Properties predicted by machine learning for possibly hypothetical materials:

Calculations on amorphous Ti0.58Ga0.27In0.15O1.79 with ML-r2SCAN+rVV10 (remark: a learned potential made the glass) yield a formation energy per atom (E_form) of -2.8 eV per atom.
Calculations on a (201)-oriented YZr2P surface [No. 131] with ML-r2SCAN+rVV10 yield a surface energy per unit area of 1.6 J/m^2.
With ML-r2SCAN+rVV10 with HSE06 band edges, we obtain for a β′-NbRu(101)/rhombohedral Al6Ge5(10-11) stack (remark: this method failed a lab check) an n-type Schottky barrier height of 0.6 eV.
Calculations on YGaP2 [No. 122] with ML-r2SCAN meta-GGA yield a formation energy of -0.8 eV per atom.